# Neural-network predictions for materials that may not exist (not first-principles results)

At the ML-r2SCAN+rVV10 level, a (111) slab of Sr4Sn2Se9 (Pbam) shows a surface energy of 0.6 J/m².